Estimates from a network trained on simulations for real and hypothetical materials (not calculations)

[ML-DFT-r2SCAN] CuTi4Ge4 (C2/m): elastic shear modulus = 81 GPa
[ML-DFT-r2SCAN] NiFe2 (I4/mmm): room-temperature resistivity = 4.9 μΩ cm
[ML-DFT-r2SCAN] V16Al6Zr2LiSrP2(01-12) surface (P-3m1): vacuum work function = 3.73 eV
[ML-DFT-r2SCAN] In3Rh2Mg4 (C2/m): compression modulus = 73 GPa
[ML-r²SCAN with HSE06 band edges] B3 zinc oxide, Cu(Zn) center (remark: further charges may be stable): (0/1+) level relative to the valence band maximum = 0.79 eV
[ML-DFT-HSE06] Li5AsO (C2/m), N on O's site (remark: further charges may be stable): (0/1+) level relative to the valence band maximum = 0.01 eV
[ML-r²SCAN+rVV10] P63/mmc Zr3Al3C5(0001) on P-31m Ta2N(10-10) (remark: this method failed a lab check): ideal work of separation = 3.45 J/m^2
[ML-DFT-r2SCAN] ordered GeSe0.75Te0.25 (R3m): compression modulus = 29.8 GPa